the interface between Zn(0001) and SiC(110) (zinc blende structure) was studied in ML-r2SCAN+rVV10 with HSE06 band edges, where its electron barrier equals 0.6 eV.
Within ML-r2SCAN+rVV10 with HSE06 band edges, the interface between Ir(001) and Sr-terminated SrSnO₃(010) (orthorhombic perovskite structure) is found to have an electron barrier of 0.7 eV.
Within ML-r2SCAN+rVV10 with HSE06 band edges, the interface between Cu₃Au(111) and YPO₄(100) (zircon structure) is found to have an electron barrier of 3.8 eV.
the interface between Tl(0001) and YAlO₃(100) (orthorhombic perovskite structure) was studied in ML-r2SCAN+rVV10 with HSE06 band edges, where its electron barrier equals 3.0 eV.
Within ML-r2SCAN+rVV10 with HSE06 band edges, Cu(111) on Ga2O3(01−12) (corundum structure) is found to have an electron barrier of 1.4 eV.
Ni(001) on KBr(001) (rock salt structure) was studied in ML-r2SCAN+rVV10 with HSE06 band edges, where its electron barrier equals 1.9 eV.
Within ML-r2SCAN+rVV10 with HSE06 band edges, the interface between Pt₃Sn(111) and YF₃(001) (β-YF3 structure) is found to have an electron barrier of 5.0 eV.
the interface between Tl(0001) and KCl(001) (rock salt structure) was studied in ML-r2SCAN+rVV10 with HSE06 band edges, where its electron barrier equals 2.5 eV.
Within ML-r2SCAN+rVV10 with HSE06 band edges, the interface between In(101) and SiC(112̄0) (4H structure) is found to have an electron barrier of 1.6 eV.
Within ML-r2SCAN+rVV10 with HSE06 band edges, the interface between CuAu(101) and LiCl(110) (rock salt structure) is found to have an electron barrier of 4.2 eV.
Within ML-r2SCAN+rVV10 with HSE06 band edges, the interface between Ta(110) and YAlO₃(001) (orthorhombic perovskite structure) is found to have an electron barrier of 2.9 eV.
Within ML-r2SCAN+rVV10 with HSE06 band edges, the interface between Pt(001) and NaTaO₃(001) (orthorhombic perovskite structure) is found to have an electron barrier of 1.0 eV.
Within ML-r2SCAN+rVV10 with HSE06 band edges, the interface between CuPd(110) and Hf-terminated SrHfO₃(101) (orthorhombic perovskite structure) is found to have an electron barrier of 3.1 eV.
Within ML-r2SCAN+rVV10 with HSE06 band edges, Cd(0001) on BaO(110) (rock salt structure) is found to have an electron barrier of 0.7 eV.
the interface between Ta(110) and LiF(110) (rock salt structure) was studied in ML-r2SCAN+rVV10 with HSE06 band edges, where its electron barrier equals 4.9 eV.
Within ML-r2SCAN+rVV10 with HSE06 band edges, Pd(001) on ZnAl2O4(001) (spinel structure) is found to have an electron barrier of 3.1 eV.
the interface between Bi(0001) and SiO₂(111) (α-cristobalite structure) was studied in ML-r2SCAN+rVV10 with HSE06 band edges, where its electron barrier equals 4.8 eV.
Within ML-r2SCAN+rVV10 with HSE06 band edges, Ag(001) on Al-ended LiAlO2(101) (γ-LiAlO2 structure) is found to have an electron barrier of 3.3 eV.
Within ML-r2SCAN+rVV10 with HSE06 band edges, the interface between CuAu(101) and Na₂O(111) (antifluorite structure) is found to have an electron barrier of 2.6 eV.
the interface between Sn(100) and BaO-terminated BaSnO₃(001) (cubic perovskite structure) was studied in ML-r2SCAN+rVV10 with HSE06 band edges, where its electron barrier equals -0.4 eV.
Within ML-r2SCAN+rVV10 with HSE06 band edges, the interface between W(110) and SnO₂(100) (rutile structure) is found to have an electron barrier of -0.5 eV.
the interface between Ta(110) and HfGeO₄(112) (scheelite structure) was studied in ML-r2SCAN+rVV10 with HSE06 band edges, where its electron barrier equals 2.1 eV.
Within ML-r2SCAN+rVV10 with HSE06 band edges, the interface between Cu₃Au(111) and LaInO₃(001) (orthorhombic perovskite structure) is found to have an electron barrier of 1.8 eV.
the interface between La(111) and Ga₂O₃(010) (β-gallia structure) was studied in ML-r2SCAN+rVV10 with HSE06 band edges, where its electron barrier equals 0.4 eV.